Estimates, from a fitted model

For each compound: ML-estimated elastic constant C11 [GPa]; ML-estimated enthalpy of formation ΔH_f [eV/atom]; ML-estimated Debye temperature [K]
KCdSb (space group P4/nmm, #129), 54 -0.46 182
F2, 6.3 -0.22 157
LuMn4Al8, 231 -0.32 479
Nb0.4Mo0.6, 385 -0.12 389
Si0.32P0.48Ni6.32W0.88, 304 -0.19 393